Crystal, Symmetry, Theory, m_h [m₀]
C12H11N3O3, "P-1, triclinic", ML-r²SCAN+rVV10, 8.5
Fr2NaLuBr6, Fm-3m, ML-r²SCAN+rVV10, 1.85
As2TiSnO6, "R3, rhombohedral", ML-r²SCAN+U, 1.31
C17H16O4S2, "C2/c, monoclinic", ML-r²SCAN+rVV10, 9.2